Learned estimates of DFT results for materials that may not exist (not simulated directly).

Within ML-r²SCAN, a V(Pb)^0 center in Pb2In2KRb in P4mm (under lead-rich conditions) is found to have an E_form of 0.87 eV. Within ML-r²SCAN, a neutral O vacancy in MgRhIr2O8 in Immm (O-rich) is found to have an E_form of 2.57 eV.